Values estimated by a neural network for materials that may not exist (not calculations).

a-Zr70Ga16Si14
functional: ML-DFT (r2SCAN)
remark: a learned potential made the glass
mean bond distance: 3.07 Å

melt-quenched amorphous Si29Te71
functional: ML-r²SCAN+rVV10
remark: a learned potential made the glass
mean bond distance: 2.56 Å

melt-quenched amorphous 36.6Ta2O5·47.9GeO2·11.3SiO2·4.2B2O3
functional: ML-r²SCAN+rVV10
remark: a learned potential made the glass
mean bond distance: 1.84 Å

melt-quenched amorphous 55HfO2·31ZrO2·14SiO2
functional: ML-r²SCAN+rVV10
remark: a learned potential made the glass
mean bond distance: 2.07 Å

melt-quenched amorphous 54.8B2O3·19.1Al2O3·26.1MgO
functional: ML-r²SCAN+rVV10
remark: a learned potential made the glass
mean bond distance: 1.62 Å

melt-quenched amorphous 59.2SiO2·22.5Na2O·18.3K2O
functional: ML-r²SCAN+rVV10
remark: a learned potential made the glass
mean bond distance: 2.28 Å

melt-quenched amorphous 78HfO2·22TiO2
functional: ML-r²SCAN+rVV10
remark: a learned potential made the glass
mean bond distance: 2.07 Å

melt-quenched amorphous 84.9SiO2·7.5Na2O·7.5TiO2
functional: ML-r²SCAN+rVV10
remark: a learned potential made the glass
mean bond distance: 1.79 Å

melt-quenched amorphous Zn11Ge27Se62
functional: ML-r²SCAN+rVV10
remark: a learned potential made the glass
mean bond distance: 2.40 Å

melt-quenched amorphous Nb29Ag13Se58
functional: ML-r²SCAN+rVV10
remark: a learned potential made the glass
mean bond distance: 2.60 Å

amorphous La98Sc2 oxynitride with 42% N
functional: ML-r²SCAN+rVV10
remark: a learned potential made the glass
mean bond distance: 2.46 Å

melt-quenched amorphous Hf0.59Al0.41O0.718N0.718
functional: ML-r²SCAN+rVV10
remark: a learned potential made the glass
mean bond distance: 2.04 Å

melt-quenched amorphous Si68C7N25 (mass density 2.512 g cm⁻³)
functional: ML-r²SCAN+rVV10
remark: a learned potential made the glass
mean bond distance: 2.07 Å

a-Fe41Ta34Co25
functional: ML-DFT (r2SCAN)
remark: a learned potential made the glass
mean bond distance: 2.70 Å

melt-quenched amorphous Ge5Se5S90
functional: ML-r²SCAN+rVV10
remark: a learned potential made the glass
mean bond distance: 2.11 Å

amorphous Hf75Mo25 oxynitride with 39% N
functional: ML-r²SCAN+rVV10
remark: a learned potential made the glass
mean bond distance: 2.12 Å

melt-quenched amorphous P13Te20Se67
functional: ML-r²SCAN+rVV10
remark: a learned potential made the glass
mean bond distance: 2.43 Å

melt-quenched amorphous Si0.58B0.42O0.914N0.584
functional: ML-r²SCAN+rVV10
remark: a learned potential made the glass
mean bond distance: 1.58 Å

melt-quenched amorphous 40.8Ta2O5·38BaO·18.3SiO2·2.8ZrO2
functional: ML-r²SCAN+rVV10
remark: a learned potential made the glass
mean bond distance: 2.25 Å

amorphous Zn65In18Ga17 oxide
functional: ML-r²SCAN+rVV10
remark: a learned potential made the glass
mean bond distance: 2.01 Å

melt-quenched amorphous Si0.6Al0.25B0.15O1.543N0.171
functional: ML-r²SCAN+rVV10
remark: a learned potential made the glass
mean bond distance: 1.64 Å

melt-quenched amorphous 75.7HfO2·13Al2O3·5.3La2O3·5.9SiO2
functional: ML-r²SCAN+rVV10
remark: a learned potential made the glass
mean bond distance: 2.09 Å

amorphous Te38H62 at 1.650 g/cm³
functional: ML-r²SCAN+rVV10
remark: a learned potential made the glass
mean bond distance: 2.27 Å

melt-quenched amorphous La24Sb20Te19Se37
functional: ML-r²SCAN+rVV10
remark: a learned potential made the glass
mean bond distance: 2.78 Å

amorphous Sn43Ga34In23 oxide
functional: ML-r²SCAN+rVV10
remark: a learned potential made the glass
mean bond distance: 2.04 Å

melt-quenched amorphous Zr0.56Y0.44O1.208N0.381
functional: ML-r²SCAN+rVV10
remark: a learned potential made the glass
mean bond distance: 2.22 Å

melt-quenched amorphous Ga45Ag12Se43
functional: ML-r²SCAN+rVV10
remark: a learned potential made the glass
mean bond distance: 2.54 Å

amorphous Si62Al21P17 oxide
functional: ML-r²SCAN+rVV10
remark: a learned potential made the glass
mean bond distance: 1.63 Å

melt-quenched amorphous Hf0.6Sr0.4O1.265N0.223
functional: ML-r²SCAN+rVV10
remark: a learned potential made the glass
mean bond distance: 2.30 Å

a-Fe62Co9B15P14
functional: ML-DFT (r2SCAN)
remark: a learned potential made the glass
mean bond distance: 2.47 Å

amorphous Ge47Ti27Si26 oxide
functional: ML-r²SCAN+rVV10
remark: a learned potential made the glass
mean bond distance: 1.74 Å

melt-quenched amorphous 58.7Nb2O5·28.6SiO2·12.7TiO2
functional: ML-r²SCAN+rVV10
remark: a learned potential made the glass
mean bond distance: 1.90 Å